Estimated by a model fitted to DFT

At the ML-r²SCAN+rVV10 level, a cubic Li (100)/tetragonal Zr3GeO8 (001) stack (remark: this method failed a lab check: work of separation) shows a work of separation of 2.67 J m⁻².
At the ML-r²SCAN+rVV10 level, a cubic NdHg (100)/cubic LaZn (111) stack shows a work of separation of 2.12 J m⁻².
At the ML-r²SCAN+rVV10 level, a cubic Ra (110)/cubic Yb (100) stack shows a work of separation of 0.9 J m⁻².
According to ML-r²SCAN+rVV10, Cmcm ZrSi(111) on Fm-3m CaSe(100) (remark: this method failed a lab check: work of separation) has a work of separation of 0.88 J m⁻².